Predictions of a model fitted to DFT for possibly hypothetical materials (not simulated directly):

At the ML-r2SCAN level, Tm₃MgSc₃S₈ (thulium magnesium scandium sulfide) (No. 166) shows a resistivity–mean free path product along the best axis of 19 ×10⁻¹⁶ Ω m².